| Compound | Functional | Remark | Predicted Tauc gap [eV] |
|---|---|---|---|
| amorphous Y15As26Te59 | ML-r²SCAN with HSE06's shift | a learned potential made the glass; this method failed a lab check | 0.89 |
| non-crystalline Zr0.64Nb0.36Ox | ML-r²SCAN with HSE06's shift | a learned potential made the glass; this method failed a lab check | 4.37 |
| non-crystalline Te0.64Al0.23Ge0.07Si0.06 | ML-r²SCAN with HSE06's shift | a learned potential made the glass; this method failed a lab check | 0.99 |
| non-crystalline Si0.4Zn0.34Hf0.26Ox | ML-r²SCAN with HSE06's shift | a learned potential made the glass; this method failed a lab check | 5.06 |
| non-crystalline TiSiZrOx (Ti:Si:Zr = 66:20:14) | ML-r²SCAN with HSE06's shift | a learned potential made the glass; this method failed a lab check | 4.20 |
| non-crystalline Te0.83In0.1Si0.07 | ML-r²SCAN with HSE06's shift | a learned potential made the glass; this method failed a lab check | 0.69 |
| non-crystalline Te0.3Ge0.28Sb0.22Se0.2 | ML-r²SCAN with HSE06's shift | a learned potential made the glass; this method failed a lab check | 0.57 |
| non-crystalline hafnium lanthanum yttrium oxynitride (Hf0.7La0.23Y0.07O1.536N0.209) | ML-r²SCAN with HSE06's shift | a learned potential made the glass; this method failed a lab check | 4.17 |
| amorphous Mg44Sn40Zr16 oxide | ML-r²SCAN with HSE06's shift | a learned potential made the glass; this method failed a lab check | 3.60 |
| non-crystalline Ta0.4Sc0.39Zr0.21Ox | ML-r²SCAN with HSE06's shift | a learned potential made the glass; this method failed a lab check | 4.89 |
| non-crystalline Al0.57Sn0.34Ti0.09Ox | ML-r²SCAN with HSE06's shift | a learned potential made the glass; this method failed a lab check | 3.81 |
| non-crystalline titanium silicon oxide (Si/(Ti+Si) = 0.13) | ML-r²SCAN with HSE06's shift | a learned potential made the glass; this method failed a lab check | 4.08 |
| non-crystalline Si0.51S0.38Sn0.11 | ML-r²SCAN with HSE06's shift | a learned potential made the glass; this method failed a lab check | 1.46 |
| amorphous Zr7Ge15Te78 | ML-r²SCAN with HSE06's shift | a learned potential made the glass; this method failed a lab check | 0.63 |
| non-crystalline Te0.87Ti0.13 | ML-r²SCAN with HSE06's shift | a learned potential made the glass; this method failed a lab check | 0.65 |
| non-crystalline gallium lanthanum oxynitride (Ga0.58La0.42O0.6N0.6) | ML-r²SCAN with HSE06's shift | a learned potential made the glass; this method failed a lab check | 2.96 |